compound & space group & method & ε$_2$^inter(0.5 eV) \\
\hline
GaScP$_2$ & R$\bar{3}$m & ML-r²SCAN & 0.99 \\
RhPdSn & F-43m & ML-r²SCAN & 21.8 \\
Ni$_2$MnIn & I4/mmm & ML-r²SCAN & 13.1 \\
Ti$_2$Ga$_2$Mg & P4/m & ML-r²SCAN & 53 \\